1. Cr(110)–TiSi(110) (FeB structure) interface: ML-r²SCAN+rVV10 (remark: this method failed a lab check) ideal work of separation (W_sep) 3.51 J m⁻²
2. SrCaIn4O8 in R3m: ML-r²SCAN (remark: without LO-TO splitting) maximum zone-center phonon frequency (no LO-TO splitting) 614 cm-1
3. ZnBe3Se4 in Pmn21: ML-r²SCAN εs 8.2
4. film of Pnma PtSi(101) on I4/mcm Mo5Si3(101): ML-r²SCAN+rVV10 (remark: this method failed a lab check) separation work 3.80 J m⁻²
5. amorphous zirconium-selenium (17 at.% Zr and 83 at.% Se): ML-r²SCAN+rVV10 (remark: a learned potential made the glass) Young's modulus (Y) 19.5 GPa
6. Cu2MgSiSe2S2 in Fmm2, N on the Se site (NSe): ML-HSE (remark: further charges may be stable) charge-state transition level (0/−1) referenced to the VBM 0.52 eV
7. film of C2/m NbAs2(001) on P63/mmc Na3Sb(0001): ML-r²SCAN+rVV10 (remark: this method failed a lab check) separation work 1.00 J m⁻²
8. Ca2ZrTiSi2O10 in P-1: ML-PBE0 (remark: without LO-TO splitting) maximum zone-center phonon frequency (no LO-TO splitting) 989 cm-1